Learned estimates of DFT results for possibly hypothetical materials (not first-principles results)

radium bismuth oxide (RaBiO3) (space group Pm-3m, cubic), (210) face
functional: ML-r2SCAN
surface energy: 0.64 J/m^2

GeK2O9Sc2Te (space group P21/c, monoclinic)
functional: ML-r2SCAN
static dielectric constant: 12.1

scandium cobalt osmium antimonide (Sc4CoOs3Sb4) (space group P-43m, cubic)
functional: ML-r2SCAN
incompressibility: 133 GPa

AsBiO8V2 (space group C2/c, monoclinic)
functional: ML-r2SCAN
predicted energy gap: 2.36 eV

europium iridium oxide (EuIrO3) (space group Pnma, orthorhombic)
functional: ML-r2SCAN
predicted energy gap: 0.00 eV

S2Sb2Se (space group P21/m, monoclinic)
functional: ML-r²SCAN+rVV10
modulus of rigidity: 12.0 GPa

scandium telluride (Sc2Te3) (space group Pnma, orthorhombic), scandium vacancy diffusion, ion charge: 2, path: the easiest
functional: ML-r²SCAN on a learned potential's paths
diffusion energy barrier: 1.17 eV

titanium manganese carbide (Ti4MnC4) (space group Amm2, orthorhombic)
functional: ML-PBEsol
formation energy per atom: -0.72 eV per atom

neodymium molybdenum oxide (Nd2Mo3O12) (space group Pbcn, orthorhombic), antisite molybdenum on the neodymium sublattice (MoNd), in the growth environment that most promotes this defect
functional: ML-r²SCAN with HSE06 band edges
remark: further charges may be stable
defect formation energy at mid-gap: 1.35 eV

WSb2O6 (space group Pmn21), Sn on Sb's site, in the growth that favours it most
functional: ML-r²SCAN with HSE06 band edges
remark: further charges may be stable
defect formation energy at mid-gap: 1.18 eV

Ag2GeHgTe4 (space group I-42m, tetragonal), (001) face, from the bulk band edges
functional: ML-r²SCAN+rVV10
ionization potential: 4.77 eV

C10H8N4O14SYb2 (space group C2/c, monoclinic)
functional: ML-r²SCAN+rVV10
formation energy per atom: -1.09 eV per atom

scandium copper germanide (Sc3Cu2Ge4) (space group C2/m, monoclinic), (001) face
functional: ML-r2SCAN
surface energy: 1.17 J/m^2

cesium calcium nickel fluoride (Cs4CaNi3F12) (space group R-3m, rhombohedral)
functional: ML-r²SCAN+U
hole mass: 25.8 m₀

calcium erbium telluride (CaErTe2) (space group P4/mmm, tetragonal)
functional: ML-r2SCAN
incompressibility: 54 GPa

BCu3K (space group P1, triclinic), (110) face
functional: ML-r²SCAN+rVV10
surface energy: 0.64 J/m^2